# Predictions of a model fitted to DFT for possibly hypothetical materials (not simulated directly)

When single-layer SnS₂ in contact with Ta(111) is calculated with ML-r²SCAN+rVV10 with HSE06 band edges (remark: this method failed a lab check), the n-type barrier height is 0.77 eV. We ran ML-r²SCAN+rVV10 with HSE06 band edges on single-layer GaSe in contact with NbC(100) (remark: this method failed a lab check) and found that its n-type barrier height is 0.38 eV. We ran ML-r²SCAN+rVV10 with HSE06 band edges on single-layer phosphorene in contact with VTe₂ (remark: this method failed a lab check) and found that its n-type barrier height is 0.96 eV. We ran ML-r²SCAN+rVV10 with HSE06 band edges on single-layer GaSe in contact with Ta(111) (remark: this method failed a lab check) and found that its n-type barrier height is 1.78 eV. We ran ML-r²SCAN+rVV10 with HSE06 band edges on single-layer WSi₂N₄ in contact with PtTe₂ (remark: this method failed a lab check) and found that its n-type barrier height is 1.36 eV. We ran ML-r²SCAN+rVV10 with HSE06 band edges on monolayer PbI2 on NiSi2(111) (remark: this method failed a lab check) and found that its n-type barrier height is 0.23 eV. We ran ML-r²SCAN+rVV10 with HSE06 band edges on single-layer α-In₂Se₃ (octahedral In down) in contact with Td-WTe₂ (remark: this method failed a lab check) and found that its n-type barrier height is -0.20 eV. When single-layer ZrNCl in contact with W(111) is calculated with ML-r²SCAN+rVV10 with HSE06 band edges (remark: this method failed a lab check), the n-type barrier height is -0.07 eV.